Estimated by a model fitted to DFT

Q: What does ML-estimated r2SCAN+rVV10 give for Pnnm RuSb2(110) on Pm-3m KMgF3(110)?
A: The work per unit area to separate the interface into two free surfaces is 0.4 J/m^2.